compound, space group, system, method, remark, result
CdSe, Pa-3, -, ML-DFT (r2SCAN), -, formation energy -0.64 eV/atom
orthorhombic La3CBi (0 1 0), "Cmcm, orthorhombic", -, ML-r2SCAN+rVV10, -, work function 3.53 eV
NbCrN on CdSe(10-10), -, -, ML-DFT (r2SCAN), -, interface energy 0.06 J/m²
monoclinic sodium praseodymium neodymium sulfide Na2PrNd3S9, "P21, monoclinic", -, ML-hybrid DFT (HSE06), -, electronic permittivity 6.03
orthorhombic strontium magnesium silicide SrMgSi, "Pnma, orthorhombic", "native magnesium interstitial, in the growth that favours it most", ML-r2SCAN with HSE06 band edges, further charges may be stable, formation energy with Fermi level in mid gap 2.42 eV
"glassy Ge–Se–S (17 at.% Ge, 28 at.% Se and 55 at.% S)", -, -, ML-r2SCAN+D3, a learned potential made the glass, estimated gap without tail states 2.14 eV
C2/c SrGeO3(10-1) on P-3m1 MgO2H2(0001), -, -, ML-r2SCAN+rVV10 with HSE06 band edges, -, valence offset (film less substrate) -1.37 eV
monoclinic ordered Li2Hg0.5Cd0.5SnS4, "Pm, monoclinic", -, ML-hybrid DFT (HSE06), -, estimated band gap 2.78 eV
monoclinic potassium technetium sulfide K2Tc3S6, "C2/c, monoclinic", potassium-on-technetium antisite defect, ML-r2SCAN+rVV10 with HSE06 band edges, further charges may be stable, transition level above valence band (0/-1) 0.66 eV
LaPdPtAu, Pmmm, -, ML-DFT (r2SCAN), -, bulk modulus 124 GPa
Sr0.5Pb0.5Hf0.75Sn0.25O3–SrHfO3 heterointerface on a (001) BaSn0.5Ge0.5O3 substrate, -, -, an ML model of a dielectric-dependent hybrid + SOC, this method failed a lab check, hole barrier from the first layer into the second 1.18 eV
glassy TiNbOx (Ti:Nb = 58:42), -, -, ML-r2SCAN+rVV10, a learned potential made the glass, density 4.21 g/cm³
NbAs2Br2 in bilayer form, -, -, ML-r2SCAN+rVV10, this method failed a lab check, work of separation 0.244 J/m²
"tetragonal WSi2(110)/α-CaF2(111) stack, fit 2", -, -, ML-r2SCAN+rVV10 with HSE06 band edges, this method failed a lab check, electron barrier 3.10 eV
monolayer Bi2Se3 on a NbN(100) electrode, -, -, ML-r2SCAN+rVV10, -, unrelaxed work of separation 1.55 J/m²
hexagonal rubidium tin tantalum oxide RbSn3TaO9, "P-6c2, hexagonal", -, ML-DFT (r2SCAN), -, electronic permittivity 3.42